ML estimates for materials that may not exist (not simulated directly)

ML-r²SCAN predicts that the Ti–Sn antisite pair in orthorhombic Zn<sub>2</sub>TiSnN<sub>4</sub> (space group Pmn2<sub>1</sub>, no. 31) (charge: 0) has an E<sub>f</sub> (close antisite pair) of 0.00 eV.
ML-r2SCAN+rVV10 gives the Sb–S antisite pair in monoclinic Sb<sub>2</sub>S<sub>3</sub> (space group P2<sub>1</sub>/c, no. 14) (charge: 0) an E<sub>f</sub> (close antisite pair) of 2.18 eV.
ML-r²SCAN predicts that the Sb–Ag antisite pair in tetragonal Pd<sub>9</sub>Ag<sub>2</sub>Sb (space group P4/mmm, no. 123) (charge: 0) has an E<sub>f</sub> (close antisite pair) of 0.27 eV.
ML-r2SCAN+U predicts that Co and Te on each other's sites in La2CoTeO6 (space group R-3) (charge: 0) has an E<sub>f</sub> (close antisite pair) of 1.77 eV.
ML-r²SCAN predicts that the Au–C antisite pair in hexagonal Nb<sub>4</sub>AuC<sub>3</sub> (space group P6<sub>3</sub>/mmc, no. 194) (charge: 0) has an E<sub>f</sub> (close antisite pair) of 3.92 eV.
ML-r²SCAN gives W and Mg on each other's sites in MgHfWN4 (space group P4122) (charge: 0) an E<sub>f</sub> (close antisite pair) of 2.12 eV.
ML-r2SCAN+rVV10 gives the P–Sn antisite pair in tetragonal CdSnP<sub>2</sub> (space group I-42d, no. 122) (charge: 0) an E<sub>f</sub> (close antisite pair) of 1.70 eV.
ML-r²SCAN predicts that Rh and Ga on each other's sites in YGaAg4Rh2O8 (space group R32) (charge: 0) has an E<sub>f</sub> (close antisite pair) of 0.30 eV.
ML-r2SCAN+rVV10 predicts that the (K_S + S_K) defect complex in K2Ag2US4 (space group C2/m, No. 12) (charge: 0) has an E<sub>f</sub> (close antisite pair) of 4.00 eV.
ML-r²SCAN predicts that the Mg–Ni antisite pair in orthorhombic MgNiO<sub>2</sub> (space group Pmc2<sub>1</sub>, no. 26) (charge: 0) has an E<sub>f</sub> (close antisite pair) of 0.09 eV.
ML-r²SCAN gives the Ga–Ge antisite pair in tetragonal Mn<sub>3</sub>Ga<sub>3</sub>Co<sub>3</sub>Ge<sub>5</sub> (space group P4/nmm, no. 129) (charge: 0) an E<sub>f</sub> (close antisite pair) of 0.01 eV.
ML-r2SCAN+U predicts that the Ni–Mo antisite pair in monoclinic NiMoO<sub>4</sub> (space group C2/m, no. 12) (charge: 0) has an E<sub>f</sub> (close antisite pair) of 4.13 eV.